Machine-learning estimates, not calculations

Compound	Space group	System	Theory	Remark	Result
monoclinic HfO2	P21/c	P replacing a Hf atom next to Ta at a Hf site	ML-HSE06	shallow levels aren't counted	ε(0/-1) − E_V 4.73 eV
4H-SiC	P63mc	nearest-neighbour pair of substitutional Ba on the C site and I on the Si sublattice	ML-HSE06	shallow levels aren't counted	thermodynamic charge transition level (+3/+2) from the valence band 0.5 eV
rock-salt MgO	-	one C atom in an interstitial position adjacent to a single Zn atom replacing Mg	ML-HSE06	shallow levels aren't counted	0/-1 ionization level above the VBM 4.69 eV
monoclinic ZrO2	-	Ca_Zr-Cu_i complex	surrogate HSE06	shallow levels aren't counted	thermodynamic charge transition level (+1/0) from the valence band 0.94 eV
beta-Si3N4	P63/m	In occupying one Si site adjacent to the Si_N substitutional defect	ML-estimated HSE06	shallow levels aren't counted	+3/+2 level, VBM-referenced 1.04 eV